Calculated results with some random noise added

Crystal; Symmetry; System; Method; Remark; Result
4H-SiC; -; (B_C–Fᵢ) defect complex; approximate HSE06 hybrid DFT; -; binding energy (positive if they attract) (Fermi level at the conduction band's bottom) -0.73 eV
alpha-quartz SiO₂; -; (Al_Si–C_O) defect complex; approximate HSE06 hybrid DFT; Al_Si–C_O(-1) is lower with its parts further apart; binding energy (positive if they attract) (Al_Si(-1) + C_O(0) → Al_Si–C_O(-1)) -0.61 eV
sapphire (Al₂O₃); -; (Mg_Al–Si_Al) defect complex; approximate HSE06 hybrid DFT; -; binding energy (positive if they attract) (Mg_Al(-1) + Si_Al(+1) → Mg_Al–Si_Al(0)) 0.54 eV
AlN; -; (C_N–Mg_Al) defect complex; approximate HSE06 hybrid DFT; "C_N–Mg_Al(+4) can rearrange into a lower defect; C_N–Mg_Al(+4) may not be converged; C_N(+4) may not be converged"; binding energy (positive if they attract) (C_N(+4) + Mg_Al(0) → C_N–Mg_Al(+4)) 2.71 eV
h-BN; P6₃/mmc; (Si_B–v_N) defect complex; approximate HSE06 hybrid DFT; Si_B–v_N(0) has rearranged away from the named sites; binding energy (positive if they attract) (Si_B(0) + v_N(0) → Si_B–v_N(0)) 4.01 eV
GaN; -; (F_N–F_N) defect complex; approximate HSE06 hybrid DFT; -; binding energy (positive if they attract) (between neutral defects) 1.42 eV
rutile SnO₂; -; (F_O–Ga_Sn) defect complex; approximate HSE06 hybrid DFT; -; binding energy (positive if they attract) (F_O(+1) + Ga_Sn(0) → F_O–Ga_Sn(+1)) 0.38 eV
HfZrO4; Pc; Sc on Hf's site next to a vacancy of O, an ordered alloy; approximate HSE06 hybrid DFT; -; binding energy (positive if they attract) (Sc_Hf(-1) + v_O(+1) → Sc_Hf–v_O(0)) 0.25 eV
monoclinic HfO₂; -; (Ti_Hf–Nᵢ) defect complex; approximate HSE06 hybrid DFT; "Ti_Hf–N_i can rearrange into a lower defect; N_i can rearrange into a lower defect"; binding energy (positive if they attract) (Ti_Hf(0) + N_i(-1) → Ti_Hf–N_i(-1)) 0.6 eV
ZnTe; F-43m; N on Te's site next to a vacancy of Te; approximate HSE06 hybrid DFT; "N_Te–v_Te can rearrange into a lower defect; v_Te can rearrange into a lower defect"; binding energy (positive if they attract) (N_Te(-1) + v_Te(+2) → N_Te–v_Te(+1)) 0.85 eV
InP; -; (P_In–Si_In) defect complex; approximate HSE06 hybrid DFT; -; binding energy (positive if they attract) (P_In(+1) + Si_In(+1) → P_In–Si_In(+2)) -0.23 eV
ZnGaInO₄; P2/m; (Ga_Zn–W_In) defect complex, an ordered alloy; approximate HSE06 hybrid DFT; "Ga_Zn–W_In(+4) may not be converged; W_In(+3) may not be converged"; binding energy (positive if they attract) (Ga_Zn(+1) + W_In(+3) → Ga_Zn–W_In(+4)) -0.67 eV
diamond cubic Si; Fd-3m; Sn on Si's site next to interstitial C; approximate HSE06 hybrid DFT; -; binding energy (positive if they attract) (between neutral defects) 0.61 eV
anatase (TiO₂); -; (F_O–v_Ti) defect complex; approximate HSE06 hybrid DFT; "the host may rearrange around F_O–v_Ti(0); the host may rearrange around v_Ti(0)"; binding energy (positive if they attract) (between neutral defects) 2.03 eV
monoclinic Ga₂O₃; -; (Al_Ga–Si_Ga) defect complex; approximate HSE06 hybrid DFT; -; binding energy (positive if they attract) (between neutral defects) 0.52 eV
cubic ZnS; -; (Na_Zn–v_S) defect complex; approximate HSE06 hybrid DFT; -; binding energy (positive if they attract) (between neutral defects) 2.8 eV